These calculated values have been blurred a little, so none is exact.

In the case of a bilayer with LaOBr on top of GeBi2Te4, the electron barrier from GeBi2Te4 into LaOBr from approximate r²SCAN+rVV10 with HSE06 band edges is about 2.78 eV.
Using approximate r²SCAN with HSE06 band edges, we find that the n-SBH for the α-Ga2O3 (0001)–PdCu interface (remark: this method failed its lab check) is about 1.62 eV.
The electron barrier height shift for P_Si in the film at the a-Co0.50Si0.50/Si interface (sample 1, site 2, neighbors: 4 Co, 2 Si), according to approximate r²SCAN (VASP, unrelaxed, k points: 2, spin: False), is about 0.09 eV.
The short answer is that the approximate DFT (r2SCAN) ΔE_seg (bulk Si → interface) for Cu as an interstitial at the interface of Si0.75Ge0.25 on Si(001) (1.69×10¹⁴ per cm²) (remark: the alloy is an ordered stand-in) is 0.02 eV.
Here the electron barrier height shift for sample 8 of silicon contacted by amorphous Ti0.50Si0.50 with the Si atom at site 4 of plane 1 (adjacent to 2 Ti and 2 Si) replaced by Sb is given by approximate r²SCAN (VASP, relaxed, spin orbit: False) as about -0.24 eV.
